Estimates only: a machine-learned model predicted what each named method would give, and no value below is a calculation or measurement. Some random noise has been added.

[surrogate r2SCAN+rVV10] The relaxed interfacial work of separation for the Ir(111)/OsB2(110) (ruthenium diboride structure) stack with C impurities at 4.5e14 cm⁻² between the layers (remark: this method has passed no lab check, and failed one on pairs that react) is about 3.1 J/m2.
With the surrogate r2SCAN+rVV10 functional, the relaxed work of adhesion for the Zr(0001)-on-Hf-ended aluminium diboride-type HfB2(0001) interface carrying N at a dose of 1.0e15 cm^-2 (remark: this method has passed no lab check, and failed one on pairs that react) works out to 4.50 J/m2.
The predicted segregation energy per atom (most stable interface position minus a position inside the semiconductor) for Nb at an interstitial site at the junction of Cr3Ge and Ge(111) (remark: an idealized interface), using surrogate r2SCAN, is -3.1 eV.
The short answer is that the surrogate HSE06 neutral-state binding energy for an interstitial Zr atom and one Nb atom in an interstitial position on neighbouring sites in bulk 2H-WS2 is 0.9 eV.
This section concerns the Ru(0001)/LiTaO3(10-10) (lithium niobate structure) junction incorporating S impurities at 7.1e14 cm⁻² (remark: not checked against measurements), whose relaxed separation work (lower of the values for leaving the impurity on the film or on the substrate) in surrogate r2SCAN is about 0.05 J/m2.
The short answer is that the surrogate r2SCAN film-substrate work of separation (including relaxation, with the impurity remaining on the surface where it is more stable) for Hf(0001) on Fe2P-type Pd2Si(11-21) with 2.8 atoms of Al per square nanometre where the two meet (remark: not checked against measurements) is about 3.1 J/m².
Going by surrogate r2SCAN+rVV10, the relaxed work of adhesion for an interface holding 5.1e14 H atoms per square centimetre between TiN(001) and TaN(11-20) (ε-TaN structure) (remark: this method has passed no lab check, and failed one on pairs that react) should be 0.80 J/m2.
The short answer is that the surrogate HSE06 pair binding energy for the vanadium interstitial and one Hf atom in place of a host In atom on neighbouring sites in bixbyite In2O3 (remark: all defects neutral) is -0.58 eV.
We report the surrogate r2SCAN segregation energy (energy change on moving the dopant from inside the semiconductor to its most stable interface site) for a single C atom replacing Ge at the Ge(111) face beneath a layer of Zr3Si2 (U3Si2 type) (remark: an idealized interface) as -2.3 eV.
The surrogate HSE06 data give the pairing energy (isolated neutral defects minus neutral pair, positive if bound) for Sb substituting for Al adjacent to the Br_N substitutional defect in AlN as about -0.2 eV.
Next is Pt at an interstitial site at the Yb/Si(110) interface (remark: an idealized interface), where surrogate r2SCAN puts the energy of segregation (dopant at the optimal interface site minus dopant in the semiconductor) at -3.4 eV.
If surrogate HSE06 is used for Cu on the Zr sublattice immediately neighbouring Ta substituting for Hf in HfZrO4 (Pc), the resulting binding energy (cost of moving the two defects far apart, all species neutral) is 3.5 eV.
When the 1NN complex of B substituting for Ge with a single vanadium interstitial in SiGe, ordered as zinc blende (the real alloy is random) is treated with surrogate HSE06, the neutral-pair binding energy (positive when the pair is more stable than its separate neutral parts) is about 1.3 eV.
Going by surrogate HSE06, the pair binding strength (energy by which the neutral pair lies below its separate neutral constituents) for interstitial Na trapped at the Ga monovacancy in zinc-blende GaAs should be about 2.7 eV.
The pair dissociation energy (energy needed to split the neutral pair into isolated neutral defects) obtained with surrogate HSE06 for the nearest-neighbour pair of Sc on the Si sublattice and S at an interstitial site in SiGe is 2.1 eV.
Turning to one C atom in an interstitial position located at the Ge(111)/NiSi boundary (remark: an idealized interface), the surrogate r2SCAN interfacial segregation energy (energy at the preferred interface site, taking the semiconductor interior as zero) amounts to -1.99 eV.
